These calculated values have been blurred a little, so none is exact.

Q: What is the approximate r2SCAN unrelaxed work of separation for an Al3Ga electrode on amorphous HfSiO4 (remark: a learned potential made the glass)? A: about 1.19 J/m².
For the As(0001)–ML antimonene interface, the unrelaxed work of separation at the approximate r2SCAN+rVV10 level of theory is 0.3 J/m².
As for the HfN(100)–ML WS2 interface, the unrelaxed work of separation with approximate r2SCAN+rVV10 comes out at 1.6 J/m².
The approximate r2SCAN functional places the unrelaxed work of separation for a Hf3Ti electrode on amorphous ZrO2 (remark: a learned potential made the glass) at about 3.9 J/m².
Result for the NbN(100)–ML α-In2Se3 (octahedral In down) interface (remark: the sheet didn't stay whole), approximate r2SCAN+rVV10 level, unrelaxed work of separation: about 1.59 J/m².
According to approximate r2SCAN+rVV10, the unrelaxed work of separation for the ZrSiTe–ML SnSe interface equals about 0.5 J/m².
Using approximate r2SCAN+rVV10, we find that the unrelaxed work of separation for the TiC(100)–ML antimonene interface is 0.90 J/m².
Note on a crystalline Mo3TaN4 electrode on amorphous HfSiO4 (remark: a learned potential made the glass): unrelaxed work of separation with approximate r2SCAN is 1.5 J/m².
Here the unrelaxed work of separation for the Au(100)–ML α-In2Se3 (octahedral In down) interface is given by approximate r2SCAN+rVV10 as about 0.46 J/m².
The approximate r2SCAN result for the unrelaxed work of separation of a Cd3Rh electrode on amorphous HfO2 (remark: a learned potential made the glass) is about 0.4 J/m².
For the Pt(110)–ML ZrSe3 interface (remark: the sheet didn't stay whole), the approximate r2SCAN+rVV10 unrelaxed work of separation is 2.4 J/m².
With approximate r2SCAN, the unrelaxed work of separation for a crystalline HfN electrode on amorphous HfSiO4, with 2 interfacial O atoms per nm² (remark: a learned potential made the glass) is about 3.44 J/m².
As for the Al(111)–ML WS2 interface, the unrelaxed work of separation with approximate r2SCAN+rVV10 comes out at about 0.40 J/m².
The table lists the approximate r2SCAN unrelaxed work of separation for a crystalline HfTi electrode on amorphous Al2O3, with 7 interfacial O atoms per nm² (remark: a learned potential made the glass) as about 2.7 J/m².
For monolayer MoTe2 on Hf(0001), the unrelaxed work of separation at the approximate r2SCAN+rVV10 level of theory is 1.34 J/m².
The approximate r2SCAN unrelaxed work of separation for a crystalline MoZn electrode on amorphous HfO2, with 4.5 interfacial O atoms per nm² (remark: a learned potential made the glass) is 2.6 J/m².
